amorphous Ga7Si14S79 by ML-r²SCAN+D3 (remark: a learned potential made the glass) -> predicted gap without tail states 2.27 eV
amorphous GeSeS (atomic ratio Ge:Se:S = 33:62:5) by ML-r²SCAN+D3 (remark: a learned potential made the glass) -> predicted gap without tail states 1.69 eV
amorphous Ge34As37S19Se10 by ML-HSE06 hybrid DFT (remark: a learned potential made the glass) -> predicted gap without tail states 1.73 eV
amorphous Si88Ta12 oxynitride with 29% N by ML-r2SCAN meta-GGA (remark: a learned potential made the glass) -> predicted gap with tail states 2.50 eV
amorphous Sb68La32 oxynitride with 24% N by ML-r2SCAN meta-GGA (remark: a learned potential made the glass) -> predicted gap with tail states 2.35 eV
amorphous As93Sr7 oxide by ML-HSE06 hybrid DFT (remark: a learned potential made the glass) -> predicted gap with tail states 4.23 eV
amorphous Sb57Mg43 oxide by ML-HSE06 hybrid DFT (remark: a learned potential made the glass) -> predicted gap with tail states 3.85 eV
amorphous Si–Ti–O–N (17.4 at.% Si, 17.4 at.% Ti, 56 at.% O and 9.1 at.% N) by ML-HSE06 hybrid DFT (remark: a learned potential made the glass) -> predicted gap with tail states 3.35 eV
amorphous As92Sr8 oxide by ML-r2SCAN meta-GGA (remark: a learned potential made the glass) -> predicted gap with tail states 3.09 eV
amorphous As59Se41 by ML-HSE06 hybrid DFT (remark: a learned potential made the glass) -> predicted gap without tail states 1.98 eV
amorphous SiAsTeSe (atomic ratio Si:As:Te:Se = 10:3:64:23) by ML-HSE06 hybrid DFT (remark: a learned potential made the glass) -> predicted gap without tail states 1.46 eV
amorphous SbSe (atomic ratio Sb:Se = 18:82) by ML-HSE06 hybrid DFT (remark: a learned potential made the glass) -> predicted gap without tail states 1.57 eV
amorphous Si63Y24Ti7Ta6 oxide by ML-r2SCAN meta-GGA (remark: a learned potential made the glass) -> predicted gap with tail states 3.57 eV
amorphous Ge–Ti–Ta–O–N (29 at.% Ge, 3.4 at.% Ti, 1.4 at.% Ta, 62.3 at.% O and 4 at.% N) by ML-r2SCAN meta-GGA (remark: a learned potential made the glass) -> predicted gap with tail states 3.16 eV
amorphous Sr–Si–Ti–O (19.5 at.% Sr, 14.3 at.% Si, 6 at.% Ti and 60.2 at.% O) by ML-HSE06 hybrid DFT (remark: a learned potential made the glass) -> predicted gap with tail states 4.84 eV
amorphous Sc–Al–Si–O (18.8 at.% Sc, 11.9 at.% Al, 7.7 at.% Si and 61.5 at.% O) by ML-r2SCAN meta-GGA (remark: a learned potential made the glass) -> predicted gap with tail states 4.22 eV
amorphous Si30Se41S29 by ML-HSE06 hybrid DFT (remark: a learned potential made the glass) -> predicted gap without tail states 3.24 eV
amorphous Si–La–Al–O–N (25.3 at.% Si, 10 at.% La, 3.1 at.% Al, 45.1 at.% O and 16.7 at.% N) by ML-r2SCAN meta-GGA (remark: a learned potential made the glass) -> predicted gap with tail states 3.40 eV
amorphous Si–Ta–La–O–N (26.1 at.% Si, 6.5 at.% Ta, 1.7 at.% La, 54.5 at.% O and 11.2 at.% N) by ML-HSE06 hybrid DFT (remark: a learned potential made the glass) -> predicted gap with tail states 3.84 eV
amorphous Si–Sc–Al–O–N (19.4 at.% Si, 16.6 at.% Sc, 2.7 at.% Al, 48.4 at.% O and 12.9 at.% N) by ML-HSE06 hybrid DFT (remark: a learned potential made the glass) -> predicted gap with tail states 4.42 eV
amorphous Si–Sc–Al–O (28.5 at.% Si, 3.4 at.% Sc, 2.4 at.% Al and 65.7 at.% O) by ML-HSE06 hybrid DFT (remark: a learned potential made the glass) -> predicted gap with tail states 5.95 eV
amorphous Si–Ta–La–O (16.6 at.% Si, 11.8 at.% Ta, 3.5 at.% La and 68.1 at.% O) by ML-HSE06 hybrid DFT (remark: a learned potential made the glass) -> predicted gap with tail states 5.16 eV
amorphous Y–Mg–Sc–O (23.2 at.% Y, 11 at.% Mg, 8 at.% Sc and 57.8 at.% O) by ML-r2SCAN meta-GGA (remark: a learned potential made the glass) -> predicted gap with tail states 3.89 eV
amorphous Si80Al14La6 oxide by ML-HSE06 hybrid DFT (remark: a learned potential made the glass) -> predicted gap with tail states 5.88 eV